| Crystal | Functional | Remark | E_form [eV per atom] |
|---|---|---|---|
| amorphous Ta28Te40Se32 | ML-r2SCAN+rVV10 | a learned potential made the glass | -0.46 |
| a-Hf-B-Te-O (cation ratio Hf:B:Te = 59:29:12) | ML-r2SCAN+rVV10 | a learned potential made the glass | -3.07 |
| amorphous aluminum-phosphorus-hydrogen (66 at.% Al, 28 at.% P and 6 at.% H, 2.071 g/cm3) | ML-r2SCAN+rVV10 | a learned potential made the glass | -0.23 |
| a-Si0.135C0.674N0.191:H (11 at.% H, 1.994 g/cm3) | ML-r2SCAN+rVV10 | a learned potential made the glass | 0.09 |
| amorphous boron-carbon-nitrogen (7 at.% B, 85 at.% C and 8 at.% N, 2.846 g/cm3) | ML-r2SCAN+rVV10 | a learned potential made the glass | 0.48 |
| amorphous Si39Fe30Al31 oxide | ML-r2SCAN+rVV10 | a learned potential made the glass | -2.81 |
| amorphous magnesium-arsenic-phosphorus-sulfur (24 at.% Mg, 19 at.% As, 27 at.% P and 30 at.% S) | ML-r2SCAN+rVV10 | a learned potential made the glass | -0.67 |
| amorphous Ga66Ag34 oxide | ML-r2SCAN+rVV10 | a learned potential made the glass | -1.64 |
| amorphous Ti-doped Ta2O5 (16 cation % Ti) | ML-r2SCAN+rVV10 | a learned potential made the glass | -3.07 |
| amorphous Al62Ti21P17 oxide | ML-r2SCAN+rVV10 | a learned potential made the glass | -3.09 |
| a-Si-Al-Te-O (cation ratio Si:Al:Te = 64:21:15) | ML-r2SCAN+rVV10 | a learned potential made the glass | -2.72 |
| a-Si0.425C0.37N0.205:H (27 at.% H, 2.730 g/cm3) | ML-r2SCAN+rVV10 | a learned potential made the glass | -0.21 |
| amorphous cobalt-tantalum-tungsten alloy (79 at.% Co, 12 at.% Ta and 9 at.% W) | ML-r2SCAN | a learned potential made the glass | 0.14 |
| amorphous iron-hydrogen (54 at.% Fe and 46 at.% H, 1.738 g/cm3) | ML-r2SCAN+rVV10 | a learned potential made the glass | 0.13 |
| a-Si28.7Mg14.1O28.6N28.6 | ML-r2SCAN+rVV10 | a learned potential made the glass | -2.00 |
| amorphous As45Ge10Se41Te4 | ML-r2SCAN+rVV10 | a learned potential made the glass | -0.03 |
| a-Y-W-O (cation ratio Y:W = 72:28) | ML-r2SCAN+rVV10 | a learned potential made the glass | -3.34 |
| a-Si-Al-Y-O (cation ratio Si:Al:Y = 55:24:21) | ML-r2SCAN+rVV10 | a learned potential made the glass | -3.21 |
| a-Sn-In-Hf-O (cation ratio Sn:In:Hf = 75:19:6) | ML-r2SCAN+rVV10 | a learned potential made the glass | -1.87 |
| amorphous germanium-phosphorus-tellurium-selenium (7 at.% Ge, 18 at.% P, 25 at.% Te and 50 at.% Se) | ML-r2SCAN+rVV10 | a learned potential made the glass | 0.00 |
| amorphous arsenic-phosphorus-sulfur (4 at.% As, 52 at.% P and 44 at.% S) | ML-r2SCAN+rVV10 | a learned potential made the glass | -0.08 |
| a-Zn-Ge-W-Sn-O (cation ratio Zn:Ge:W:Sn = 39:31:17:13) | ML-r2SCAN+rVV10 | a learned potential made the glass | -1.81 |
| a-Si19.1Hf18.4O37.5N25 | ML-r2SCAN+rVV10 | a learned potential made the glass | -2.48 |
| amorphous cobalt-boron-phosphorus alloy (74 at.% Co, 15 at.% B and 11 at.% P) | ML-r2SCAN | a learned potential made the glass | -0.05 |